Estimates, from a fitted model

# ML-estimated band gap [eV]; ML-estimated linear thermal expansion coefficient [10⁻⁶/K]; ML-estimated melting point [K]
Dy₂Hf₂Se₇ 0.9 10.8 1800
Ba3InHO4 3.2 14.6 1400
Sc₀.₈Li₁.₇₅In₀.₂Sb₅.₇₅O₁₁ 3.1 13.9 1000
Sc₁.₆Y₀.₄O₃ 5.9 9.2 2500
I₆NaRb₂Y (P2₁/c, #14) 3.6 36.0 870
Zn2Ge2MoAs4P2 0.73 7.7 1200
BiCl0.04Br0.96 (C2/m) 0.33 29.4 570
Mo₀.₀₆₆₅Cu₀.₅₉₈₅Ga₀.₆₃₅Ge₀.₃₆S₂ 2.2 8.5 1200
Hg₆.₇₅Mn₀.₇₅As₄Cl₆ 1.9 24.1 620
Mg₀.₉₂Ni₀.₀₈H₂O₂ 5.2 16.1 990
Ca4Lu0.92Yb0.08O10B3 6.1 6.4 1800
BaINO3 3.5 26.0 920
H₁₂Ni₆O₂₄Pb₆ 2.0 12.1 1000
Rb0.8K0.2Bi3Te5 0.21 20.3 900
Nd₃O₃₁Pr₅Te₂V₆ 3.2 6.3 1800
CaH₂P₀.₆V₁.₄O₇ 3.1 12.9 1000
P₂PdRb₂Se₆ 1.7 26.2 800
Mo₀.₉₁Ta₀.₀₉Se₂ 1.4 9.0 1500
CuPd₂S₄ 0.49 9.0 1100
Ba2As1.74Sb0.26S5 2.1 17.1 1100
GaP₀.₅₂As₀.₄₈ (I-42d, #122) 2.0 5.8 1500
Ba₈.₀₀₇Ge₀.₀₅Si₁.₉₉₃Y₇.₉₄₉Se₂₄ 2.2 13.6 1600
Cd₀.₄Zn₀.₆Se 2.2 6.6 1500
MnBi₀.₄La₀.₆SO 1.3 13.7 1600
Cu₂O₆WZn 2.5 8.0 1500
SnO₀.₂S₀.₈ 1.2 14.9 1000
Se₀.₉₇Te₀.₀₃ 1.8 31.2 500
CaCs₂Nb₂Se₁₁ 1.4 23.6 1000
K₂LiS₄Ta 3.2 30.9 1000
Na₀.₀₅Ag₀.₉₅ReO₄ 3.1 21.5 730
Li0.6K0.4EuAsS3 1.7 18.8 1000
CaCdCl₈Rb₄ 5.7 30.3 910